Estimates for ideal, clean interfaces

estimated r2SCAN+rVV10 predicts that Pmc21 ScAlN2(110) [wurtzite (10-10)] on Fm-3m PbS(110) has a work of separation of 1.09 J/m².
estimated r2SCAN+rVV10 predicts that Fe2P-type palladium silicide (0001) deposited on tetragonal zinc fluoride (101) (remark: this method failed a lab check: work of separation) has a work of separation of 0.76 J/m².
estimated r2SCAN+rVV10 gives Pm-3m TiRe(110) on P42/mnm IrO2(110) a work of separation of 4.94 J/m².
estimated r2SCAN+rVV10 predicts that cubic potassium oxide (110) deposited on rhombohedral KYS2(10-14) has a work of separation of 0.81 J/m².
estimated r2SCAN+rVV10 gives rhombohedral RbYS2(10-14) deposited on tetragonal Cu2HgSiTe4(110) a work of separation of 0.5 J/m².
estimated r2SCAN+rVV10 gives P-3m1 ZrSe2(0001) on F-43m CdTe(110) a work of separation of 0.21 J/m².
estimated r2SCAN+rVV10 gives Fm-3m NdS(100) on Pm-3m HoTl(110) a work of separation of 1.17 J/m².
estimated r2SCAN+rVV10 predicts that cubic zirconium dodecaboride (111) deposited on trigonal dititanium oxide (0001) has a work of separation of 8.64 J/m².
estimated r2SCAN+rVV10 gives orthorhombic YGe3(010) deposited on hexagonal AuSn(10-10) a work of separation of 1.84 J/m².
estimated r2SCAN+rVV10 gives Pt(111) on PbWO4(001) (scheelite structure) (remark: this method failed a lab check: a work of adhesion's change between two substrates) a work of separation of 0.77 J/m².
estimated r2SCAN+rVV10 predicts that rhombohedral NaScO2(10-14) deposited on defect chalcopyrite zinc indium telluride (100) has a work of separation of 0.24 J/m².
estimated r2SCAN+rVV10 predicts that orthorhombic hafnium monosilicide (210) deposited on orthorhombic zirconium monosilicide (010) has a work of separation of 2.88 J/m².
estimated r2SCAN+rVV10 gives Sr-terminated strontium zirconate (010) (orthorhombic perovskite structure) with a cobalt(0001) overlayer (remark: this method failed a lab check: a work of adhesion's change between two substrates) a work of separation of 1.22 J/m².
estimated r2SCAN+rVV10 gives tetragonal praseodymium oxyiodide (001) deposited on tetragonal HgCdTe2(001) [zincblende (100)] a work of separation of 0.18 J/m².
estimated r2SCAN+rVV10 gives hexagonal tungsten carbide (10-11) deposited on hexagonal cadmium selenide (0001)A (remark: this method failed a lab check: work of separation) a work of separation of 2.12 J/m².
estimated r2SCAN+rVV10 gives Fd-3m Ge(111) on Pnma Sr3SiO(001) a work of separation of 1.61 J/m².
estimated r2SCAN+rVV10 gives hexagonal molybdenum monocarbide (10-11) deposited on cubic potassium chloride (110) (remark: this method failed a lab check: work of separation) a work of separation of 0.58 J/m².
estimated r2SCAN+rVV10 predicts that Cmcm CaAg(010) on Pm-3m LaPd3(111) has a work of separation of 1.83 J/m².
estimated r2SCAN+rVV10 gives cubic ZrIr3(111) deposited on hexagonal molybdenum mononitride (11-20) a work of separation of 4.43 J/m².
estimated r2SCAN+rVV10 predicts that P6/mmm YGa2(11-20) on Fm-3m PbS(110) (remark: this method failed a lab check: work of separation) has a work of separation of 1.15 J/m².
estimated r2SCAN+rVV10 gives tetragonal Ta2Ni(110) deposited on hexagonal YGa2(0001) a work of separation of 3.76 J/m².
estimated r2SCAN+rVV10 predicts that body-centered cubic tantalum(110) deposited on 4H silicon carbide (10-10) (remark: this method failed a lab check: work of separation) has a work of separation of 3.91 J/m².
estimated r2SCAN+rVV10 predicts that P6/mmm ScB2(10-11) on Pm-3m Ni3Si(100) has a work of separation of 4.49 J/m².
estimated r2SCAN+rVV10 predicts that orthorhombic perovskite SrNbO3(100) deposited on face-centered cubic aluminum(100) has a work of separation of 1.82 J/m².
estimated r2SCAN+rVV10 predicts that tetragonal CdZnTe2(100) [zincblende (110)] deposited on cubic gallium antimonide (110) has a work of separation of 1.02 J/m².
estimated r2SCAN+rVV10 gives hexagonal LaZn5(0001) deposited on cubic tetrairon nitride (100) a work of separation of 3.55 J/m².
estimated r2SCAN+rVV10 predicts that rhombohedral RbTmS2(10-14) deposited on orthorhombic lanthanum yttrium oxide (100) has a work of separation of 1 J/m².
estimated r2SCAN+rVV10 gives rhombohedral Pt3Te4(0001) deposited on hexagonal YGa2(0001) a work of separation of 2.69 J/m².
estimated r2SCAN+rVV10 gives tetragonal manganese(II) fluoride (100) deposited on orthorhombic ruthenium diarsenide (010) a work of separation of 0.51 J/m².
estimated r2SCAN+rVV10 gives Fm-3m Al(111) on Fd-3m Ti2C(111) a work of separation of 3.7 J/m².
estimated r2SCAN+rVV10 gives cubic MgAu(111) deposited on trigonal nickel ditelluride (0001) a work of separation of 1.04 J/m².
estimated r2SCAN+rVV10 gives orthorhombic silver(III) oxide (010) deposited on hexagonal zinc oxide (11-20) a work of separation of 1.56 J/m².